Neural-network predictions for known or invented materials (not calculations)

[ML-r2SCAN] Ga₈Co [#139]: plasma frequency = 6.88 eV
[ML-r2SCAN+rVV10] film of FeSe₂(010) on BaSrTi₂O₆(100) [perovskite (110)], fit 3 (remark: this method failed a lab check): separation work = 0.92 J/m²
[ML-HSE06] RuSi [#198], As_Si defect (remark: further charges may be stable): acceptor ionization energy (0/−1) = 0.74 eV
[ML-r2SCAN] CaAgSF [#129]: compression modulus = 72 GPa